Estimated by a model fitted to DFT

Task: estimate the ML-estimated HSE06 result for Sc at a site normally held by Hf paired with an extra Fe atom between lattice sites at nearest-neighbour distance in monoclinic HfO2.
Answer: binding energy (positive if they attract) (Sc_Hf(-1) + Fe_i(+2) → Sc_Hf–Fe_i(+1)) 0.86 eV